Values estimated by a neural network for real and hypothetical materials:

We ran ML-r2SCAN+rVV10 on triclinic Cr2H24Br3N10 (#2) and found that its electron effective mass is 12.9 m0.
We ran ML-r2SCAN+U+rVV10 on trigonal RbPbCrCl6 (#149) and found that its electron effective mass is 17.0 m0.
We ran ML-r2SCAN, without spin-orbit coupling, over all directions on orthorhombic O (#63) and found that its electron effective mass is 1.80 m0.
We ran ML-DFT (r2SCAN) on monoclinic Ti2Ta2O9 (#10) and found that its electron effective mass is 1.20 m0.